Estimated by a model fitted to DFT

ML-estimated HSE06 run on cubic Y2O3 (Ia-3), Ga on O's site next to Si on O's site (remark: shallow levels aren't counted) finished: (−/2−) double acceptor level below the conduction band = 1.19 eV
estimated HSE06 run on monoclinic ZrO2, defect pair of iodine substituting for oxygen and an interstitial nickel atom (remark: shallow levels aren't counted) finished: (4+/3+) transition level below the conduction band = 4.55 eV
estimated HSE06 run on molybdenite (MoS2) (P63/mmc), defect pair of an interstitial carbon atom and an interstitial copper atom (remark: shallow levels aren't counted) finished: (0/−) acceptor level below the conduction band = 0.38 eV
estimated HSE06 run on o-HfO2 (Pca21), defect pair of sodium substituting for hafnium and sulfur substituting for oxygen (remark: shallow levels aren't counted) finished: (3+/+) transition level below the conduction band = 4.4 eV
estimated HSE06 run on beta-Si3N4 (P63/m), defect pair of silver substituting for silicon and an interstitial lithium atom (remark: shallow levels aren't counted) finished: (+/0) donor level below the conduction band = 5.45 eV
estimated HSE06 run on monoclinic Ga2O3, defect pair of niobium substituting for gallium and sulfur substituting for oxygen (remark: shallow levels aren't counted) finished: (2+/+) double donor level below the conduction band = 1.47 eV
ML-predicted HSE06 run on zircon-type HfSiO4, defect pair of molybdenum substituting for hafnium and rhenium substituting for hafnium (remark: shallow levels aren't counted) finished: (3+/2+) triple donor level below the conduction band = 5.08 eV
surrogate HSE06 run on ceria (CeO2) (Fm-3m), Ge on Ce's site next to Nb on Ce's site (remark: shallow levels aren't counted) finished: (+/−) transition level below the conduction band = 0.53 eV
ML-HSE06 run on rutile TiO2, defect pair of molybdenum substituting for titanium and silicon substituting for oxygen (remark: shallow levels aren't counted) finished: (2+/+) double donor level below the conduction band = 0.89 eV
ML-estimated HSE06 run on c-Si, defect pair of tellurium on a lattice site and an interstitial manganese atom (remark: shallow levels aren't counted) finished: (2+/+) double donor level below the conduction band = 0.84 eV
surrogate HSE06 run on wurtzite ZnO, defect pair of an interstitial fluorine atom and an interstitial manganese atom (remark: shallow levels aren't counted) finished: (3+/2+) triple donor level below the conduction band = 2.09 eV
ML-HSE06 run on alpha-Al2O3, defect pair of zirconium substituting for aluminum and an interstitial copper atom (remark: shallow levels aren't counted) finished: (3+/2+) triple donor level below the conduction band = 5.95 eV
surrogate HSE06 run on ordered Hf0.5Zr0.5O2 (Pc), defect pair of germanium substituting for hafnium and a vacant zirconium site, alloy with ordered site occupancy (remark: shallow levels aren't counted) finished: (−/2−) double acceptor level below the conduction band = 3.78 eV
ML-HSE06 run on zinc-blende AlAs (F-43m), Ag on Al's site next to W on Al's site (remark: shallow levels aren't counted) finished: (0/−) acceptor level below the conduction band = 0.89 eV
ML-estimated HSE06 run on 4H-SiC (P63mc), defect pair of fluorine substituting for carbon and an interstitial beryllium atom (remark: shallow levels aren't counted) finished: (3+/2+) triple donor level below the conduction band = 1.96 eV